Task: estimate the ML-HSE06 hybrid DFT result for fluorine incorporated on the selenium sublattice in hafnium selenide HfSe2 (space group P-3m1, #164) (remark: further charges may be stable).
Answer: transition level above valence band (+1/0) 1.1 eV

Task: estimate the ML-r2SCAN+rVV10 result for amorphous Al83Zr17 oxide (remark: a learned potential made the glass).
Answer: formation energy -3.3 eV/atom

Task: estimate the ML-HSE06 + spin-orbit coupling result for the Si1−xGex (x = 0.3125)/GaAs1−xSbx (x = 0.1875) heterojunction on a (001) Si substrate (remark: this method failed a lab check).
Answer: hole barrier from the first layer into the second -0.5 eV

Task: estimate the ML-r2SCAN+rVV10 result for WSi2O7 (space group P2_1, #4).
Answer: electron effective mass 2.6 electron masses

Task: estimate the ML-r2SCAN+rVV10 with HSE06 band edges result for orthorhombic NiFe2O4(100) [spinel (110)] with a cubic CoGa(110) overlayer (remark: this method failed a lab check).
Answer: electron barrier 1.0 eV

Task: estimate the ML-r2SCAN meta-GGA result for the strontium niobium vanadium oxide SrNb2V2O11 (space group Cc, #9).
Answer: electron effective mass 1.4 electron masses

Q: What does ML-r2SCAN meta-GGA give for amorphous Sb76Sr24 oxynitride with 22% N (remark: a learned potential made the glass)?
A: The formation energy is -1.7 eV/atom.

Task: estimate the ML-r2SCAN meta-GGA result for intermetallic Nb6WRh (space group I4/mmm, #139).
Answer: formation energy -0.1 eV per atom

Task: estimate the ML-r2SCAN+U result for the (001) surface of Ca2TiO4 (space group Pbca).
Answer: ionization energy 4.6 eV

Q: What does ML-r2SCAN+rVV10 give for bilayer Al2Te3 (remark: this method failed a lab check)?
A: The work of separation is 0.22 J/m².

Task: estimate the ML-HSE06 hybrid DFT result for a (0 0 1)-oriented surface of InSbO4 (space group P2/c, #13) (from the bulk band edges).
Answer: ionization energy 8.6 eV

Task: estimate the ML-r2SCAN meta-GGA result for SrCsCuGeTe4 (space group P3_1, #144).
Answer: formation energy -0.8 eV per atom

Q: What does ML-r2SCAN meta-GGA give for amorphous tellurium aluminum lanthanum oxide (Al/(Te+Al+La) = 0.1, La/(Te+Al+La) = 0.07) (remark: a learned potential made the glass)?
A: The formation energy is -1.7 eV/atom.

Q: What does ML-r2SCAN+D3 give for amorphous Ge–Sb–Te–Se–S (27 at.% Ge, 3 at.% Sb, 8 at.% Te, 44 at.% Se and 18 at.% S) (remark: a learned potential made the glass)?
A: The formation energy is -0.2 eV/atom.

Task: estimate the ML-r2SCAN+rVV10 result for a (1 1 1)-oriented surface of ordered ZnSe0.5Te0.5 (space group P-4m2, #115).
Answer: ionization energy 5.6 eV

Task: estimate the ML-r2SCAN meta-GGA result for Ir3Pd/a-HfO2, with 2 interfacial O atoms per nm² (remark: a learned potential made the glass; this method failed a lab check).
Answer: effective work function 5.2 eV

Q: What does ML-HSE06 hybrid DFT give for interstitial B in Li3B10C6N17 (space group F-43m) (remark: further charges may be stable)?
A: The transition level above valence band (+1/0) is 2.4 eV.

Q: What does ML-HSE06 + spin-orbit coupling give for the In0.25Ga0.75As0.75Sb0.25/CdxMg1−xS (x = 0.5) heterojunction on a (001) InP substrate (remark: this method failed a lab check)?
A: The hole barrier from the first layer into the second is 2.0 eV.

Q: What does ML-r2SCAN+rVV10 give for trigonal La2O3(0001) on orthorhombic CuSe2(010) (remark: this method failed a lab check)?
A: The work of separation is 0.5 J/m².

Q: What does ML-DFT (PBEsol) give for Mg3Al2Si3O12 (space group Pnma, #62)?
A: The bulk modulus is 145 GPa.

Q: What does ML-r2SCAN meta-GGA give for the iridium platinum zinc phosphide IrPtZn4P2 (space group P-6m2, #187)?
A: The bulk modulus is 146 GPa.

Q: What does ML-r2SCAN with HSE06's shift give for amorphous SnInAlOx (Sn:In:Al = 58:27:15) (remark: a learned potential made the glass; this method failed a lab check)?
A: The estimated Tauc gap is 2.4 eV.

Task: estimate the ML-r2SCAN meta-GGA result for Na2PO2V (space group R3, #146).
Answer: hole mass 2.6 m_e

Task: estimate the ML-r2SCAN+rVV10 with HSE06 band edges result for the Sb(0001)–LaScO3(100) (orthorhombic perovskite structure) interface.
Answer: electron barrier 3.2 eV